1. amorphous tantalum silicon oxide (Ta0.53Si0.47O2.265): ML-r²SCAN (remark: a learned potential made the glass) energy of formation (E_form) -2.93 eV atom⁻¹
2. amorphous Si42Al31La27 oxide: ML-r²SCAN (remark: a learned potential made the glass) energy of formation (E_form) -3.23 eV atom⁻¹
3. amorphous Al54Sc25Y21 oxide: ML-r²SCAN (remark: a learned potential made the glass) energy of formation (E_form) -3.39 eV atom⁻¹
4. amorphous As73La27 oxide: ML-r²SCAN (remark: a learned potential made the glass) energy of formation (E_form) -2.31 eV atom⁻¹
5. amorphous Si-Se-Te-S (26 at.% Se, 25 at.% Te and 12 at.% S, balance Si): ML-r2SCAN+D3 (remark: a learned potential made the glass) energy of formation (E_form) -0.22 eV atom⁻¹
6. amorphous Sb63Sc26Ti11 oxynitride with 24% N: ML-r²SCAN (remark: a learned potential made the glass) energy of formation (E_form) -1.86 eV atom⁻¹
7. amorphous Si-Sc-Y-O (cation ratio Si:Sc:Y = 81:13:6): ML-r²SCAN (remark: a learned potential made the glass) energy of formation (E_form) -3.04 eV atom⁻¹
8. amorphous SiScTaTiON (23.2 at.% Si, 8.7 at.% Sc, 3.4 at.% Ta, 2.7 at.% Ti, 39 at.% O and 22.9 at.% N): ML-r²SCAN (remark: a learned potential made the glass) energy of formation (E_form) -2.34 eV atom⁻¹
9. amorphous aluminum magnesium silicon oxide (Al0.52Mg0.42Si0.06O1.32): ML-r²SCAN (remark: a learned potential made the glass) energy of formation (E_form) -3.00 eV atom⁻¹
10. amorphous Te-Sb-Si-Se (18 at.% Sb, 18 at.% Si and 11 at.% Se, balance Te): ML-r2SCAN+D3 (remark: a learned potential made the glass) energy of formation (E_form) -0.04 eV atom⁻¹
11. amorphous Te-Ge-As (23 at.% Ge and 15 at.% As, balance Te): ML-r2SCAN+D3 (remark: a learned potential made the glass) energy of formation (E_form) 0.09 eV atom⁻¹
12. amorphous S-Te-Ga (31 at.% Te and 21 at.% Ga, balance S): ML-r2SCAN+D3 (remark: a learned potential made the glass) energy of formation (E_form) -0.34 eV atom⁻¹
13. amorphous Sb95Ta5 oxynitride with 9% N: ML-r²SCAN (remark: a learned potential made the glass) energy of formation (E_form) -1.60 eV atom⁻¹
14. amorphous S-Ge-Ga-Se (25 at.% Ge, 14 at.% Ga and 9 at.% Se, balance S): ML-r2SCAN+D3 (remark: a learned potential made the glass) energy of formation (E_form) -0.41 eV atom⁻¹
15. amorphous Ge-Te-Sb-Si-Se (23 at.% Te, 17 at.% Sb, 16 at.% Si and 4 at.% Se, balance Ge): ML-r2SCAN+D3 (remark: a learned potential made the glass) energy of formation (E_form) 0.05 eV atom⁻¹
16. amorphous S-Ga-As-Te (17 at.% Ga, 15 at.% As and 6 at.% Te, balance S): ML-r2SCAN+D3 (remark: a learned potential made the glass) energy of formation (E_form) -0.26 eV atom⁻¹
17. amorphous AlScON (36.2 at.% Al, 5.9 at.% Sc, 47.5 at.% O and 10.4 at.% N): ML-r²SCAN (remark: a learned potential made the glass) energy of formation (E_form) -2.80 eV atom⁻¹
18. amorphous As89Sc11 oxide: ML-r²SCAN (remark: a learned potential made the glass) energy of formation (E_form) -1.97 eV atom⁻¹
19. amorphous MgSiScTiON (22.3 at.% Mg, 12.9 at.% Si, 5.8 at.% Sc, 3.6 at.% Ti, 38.2 at.% O and 17.2 at.% N): ML-r²SCAN (remark: a learned potential made the glass) energy of formation (E_form) -2.43 eV atom⁻¹
20. amorphous silicon lanthanum yttrium oxide (Si0.57La0.38Y0.05O1.785): ML-r²SCAN (remark: a learned potential made the glass) energy of formation (E_form) -3.30 eV atom⁻¹
21. amorphous Si-Se-Ga (39 at.% Se and 21 at.% Ga, balance Si): ML-r2SCAN+D3 (remark: a learned potential made the glass) energy of formation (E_form) -0.29 eV atom⁻¹
22. amorphous Te-Sb-Ga (38 at.% Sb and 9 at.% Ga, balance Te): ML-r2SCAN+D3 (remark: a learned potential made the glass) energy of formation (E_form) -0.04 eV atom⁻¹
23. amorphous Se-Si-Ge-As (21 at.% Si, 17 at.% Ge and 14 at.% As, balance Se): ML-r2SCAN+D3 (remark: a learned potential made the glass) energy of formation (E_form) -0.18 eV atom⁻¹
24. amorphous Ti39La37Si24 oxide: ML-r²SCAN (remark: a learned potential made the glass) energy of formation (E_form) -3.31 eV atom⁻¹